Estimates for ideal, clean interfaces

- K2PtCl4(201) (P4/mmm)/RbBr(100) (Fm-3m): ML-estimated r2SCAN+rVV10 ideal work of separation 0.2 J/m^2
- SrS(100) (Fm-3m)/IrAs3(100) (Im-3): ML-estimated r2SCAN+rVV10 ideal work of separation 0.46 J/m^2
- NiSb(10-10) (P6_3/mmc)/NbSe2(0001) (P6_3/mmc): ML-estimated r2SCAN+rVV10 ideal work of separation 0.52 J/m^2
- F-43m ZrCoBi(100) on I4/mmm Sr2TiO4(001): ML-estimated r2SCAN+rVV10 ideal work of separation 1.03 J/m^2
- NiSi(111) (Pnma)/ZrSi(001) (Cmcm): ML-estimated r2SCAN+rVV10 ideal work of separation 3.53 J/m^2
- Co2AlSi2(0001) (P-3m1)/Li(110) (Im-3m): ML-estimated r2SCAN+rVV10 ideal work of separation 2.51 J/m^2
- Pnma InSbS3(001) on Pnma GeSe(100): ML-estimated r2SCAN+rVV10 ideal work of separation 0.28 J/m^2
- PdAs2(110) (Pa-3)/SrZrO3(110) (Pm-3m): ML-estimated r2SCAN+rVV10 (remark: this method failed a lab check: work of separation) ideal work of separation 1.17 J/m^2
- V3Sb(100) (Pm-3n)/NbAs(001) (I4_1md): ML-estimated r2SCAN+rVV10 ideal work of separation 4.95 J/m^2
- Ag(111) (Fm-3m)/MnPd(001) (P4/mmm): ML-estimated r2SCAN+rVV10 ideal work of separation 2.46 J/m^2
- HoRh(110) (Pm-3m)/Y3Al5O12(110) (Ia-3d): ML-estimated r2SCAN+rVV10 (remark: this method failed a lab check: work of separation) ideal work of separation 2.29 J/m^2
- Os(0001) (P6_3/mmc)/ScAl3(111) (Pm-3m): ML-estimated r2SCAN+rVV10 ideal work of separation 4.33 J/m^2
- film of Pb(111) on anti-CdI2-type Ta2C(01−12): ML-estimated r2SCAN+rVV10 (remark: this method has passed no lab check, and failed one on pairs that react) ideal work of separation 2.3 J/m^2
- Co2MnGe(110) (Fm-3m)/BiTi8O7(010) (Cmmm): ML-estimated r2SCAN+rVV10 ideal work of separation 2.55 J/m^2
- Ir(111) (Fm-3m)/Ca4Bi2O(001) (I4/mmm): ML-estimated r2SCAN+rVV10 (remark: this method failed a lab check: work of separation) ideal work of separation 1.98 J/m^2
- V6C5(0001) (P3_112)/CsS(010) (Immm): ML-estimated r2SCAN+rVV10 (remark: this method failed a lab check: work of separation) ideal work of separation 1.47 J/m^2
- FeSn(20-21) (P6/mmm)/TiIr3(110) (Pm-3m): ML-estimated r2SCAN+rVV10 ideal work of separation 3.56 J/m^2
- PdCu3(100) (Pm-3m)/Sr3BiN(100) (Pm-3m): ML-estimated r2SCAN+rVV10 (remark: this method failed a lab check: work of separation) ideal work of separation 1.36 J/m^2
- I4/mcm Zr2Si(001) on P4/nmm InBi(001): ML-estimated r2SCAN+rVV10 ideal work of separation 2.41 J/m^2
- NiSb2(110) (Pnnm)/Ti(10-11) (P6_3/mmc): ML-estimated r2SCAN+rVV10 ideal work of separation 3.52 J/m^2
- Li(110) (Im-3m)/HfB2(10-11) (P6/mmm): ML-estimated r2SCAN+rVV10 ideal work of separation 2.25 J/m^2
- Pnma ZrPtGe(101) on P4/mmm TiAl(001): ML-estimated r2SCAN+rVV10 ideal work of separation 4.47 J/m^2
- Fm-3m SrO(100) on Pna21 MgSiN2(010): ML-estimated r2SCAN+rVV10 ideal work of separation 2.08 J/m^2
- ThGe(100) (Fm-3m)/V8N(110) (P4_2/mnm): ML-estimated r2SCAN+rVV10 ideal work of separation 3.35 J/m^2
- LaMg2(100) (Fd-3m)/Cu2CdSiTe4(001) (I-42m): ML-estimated r2SCAN+rVV10 (remark: this method failed a lab check: work of separation) ideal work of separation 2.14 J/m^2
- ZrSiS(001) (P4/nmm)/TiS3(001) (P2_1/m): ML-estimated r2SCAN+rVV10 (remark: this method failed a lab check: work of separation) ideal work of separation 0.32 J/m^2
- SrZrO3(110) (Pm-3m)/Ge(110) (Fd-3m): ML-estimated r2SCAN+rVV10 ideal work of separation 1.31 J/m^2
- CaCl2(110) (Pnnm)/Nb2O5(100) (C2/c): ML-estimated r2SCAN+rVV10 ideal work of separation 0.55 J/m^2
- BaTe(100) (Fm-3m)/CaGeN2(001) (I-42d): ML-estimated r2SCAN+rVV10 ideal work of separation 0.72 J/m^2
- YIr2(111) (Fd-3m)/HoS(100) (Fm-3m): ML-estimated r2SCAN+rVV10 ideal work of separation 2.2 J/m^2
- Immm V3B4(110) on Im-3m W(110): ML-estimated r2SCAN+rVV10 ideal work of separation 5.19 J/m^2
- I4/mmm SnF4(001) on I-4 Cu2ZnSnSe4(100): ML-estimated r2SCAN+rVV10 ideal work of separation 0.38 J/m^2